Surrogate-model predictions

With estimated r2SCAN+rVV10, we obtain for Pnma Nb2C(011) on Fm-3m Al(100) a work of separation of 3.08 J/m^2.

Calculations on Rh(001) on OsB2(210) (ruthenium diboride structure) with estimated r2SCAN+rVV10 (remark: this method has passed no lab check, and failed one on pairs that react) yield a work of separation of 4.31 J/m^2.

With estimated r2SCAN+rVV10, we obtain for Pm-3m Ti3InN(111) on P6/mmm TaB2(0001) a work of separation of 5.76 J/m^2.

With estimated r2SCAN+rVV10, we obtain for Fm-3m Ar(111) on Fm-3m Na2Se(111) a work of separation of 0.06 J/m^2.

With estimated r2SCAN+rVV10, we obtain for Pm-3m NbO(100) on Immm V3B4(110) a work of separation of 5 J/m^2.

Calculations on hexagonal La(0001) grown on CoAl(110) with estimated r2SCAN+rVV10 yield a work of separation of 2.87 J/m^2.

Calculations on Si3Ge(112) [diamond structure (110)] grown on InBr(110) with estimated r2SCAN+rVV10 yield a work of separation of 1.11 J/m^2.

Calculations on Zr5Te4(100) grown on AuZn(111) with estimated r2SCAN+rVV10 yield a work of separation of 1.28 J/m^2.

With estimated r2SCAN+rVV10, we obtain for Ta2Se3(10-1) grown on RhTe(10-11) a work of separation of 0.82 J/m^2.

With estimated r2SCAN+rVV10, we obtain for V2C(110) grown on ScTaO4(110) (remark: this method failed a lab check: work of separation) a work of separation of 3.13 J/m^2.

With estimated r2SCAN+rVV10, we obtain for Cu3Al(001) grown on NiSi(001) a work of separation of 2.87 J/m^2.

With estimated r2SCAN+rVV10, we obtain for MoB(001) grown on Cs2P3(001) (remark: this method failed a lab check: work of separation) a work of separation of 0.52 J/m^2.